Estimates, from a fitted model

# ML-estimated direct bandgap [electronvolts]; ML-estimated Debye temperature θ_D [K]
NaTaRb$_{2}$S$_{4}$ (Ama2) is 3.47 160
Sn$_{0.36}$Ge$_{0.64}$S is 1.45 245
Fe4SeS3 is 1.04 265
Zr0.6Hf0.4NCl is 3.39 284
K$_{2}$RhC$_{2}$ (P-3m1) is 1.89 249
Eu$_{3}$Si$_{2}$Ag$_{2}$S$_{8}$ (I-43d) is 2.36 244
Rb$_{2}$Sr$_{0.9}$Ba$_{0.1}$Se$_{2}$O$_{8}$ is 6.18 273
Si6Bi4S3O24 is 4.97 366